Learned estimates of DFT results for possibly hypothetical materials.

Calculations on the (10$\bar{1}$0) face of ScGa$_2$F$_9$ (P$\bar{3}$m1) (from the bulk band edges) with ML-r²SCAN yield a VBM depth below vacuum of 11.6 eV.